Q: What does ML-r²SCAN give for Ti3Fe2Mo3W (P-4)?
A: The universal anisotropy index is 0.211.

Q: What does ML-r²SCAN give for monoclinic F$_{14}$NiBi (P2$_1$/m)?
A: The formation energy with spin-orbit coupling is -1.32 eV/atom.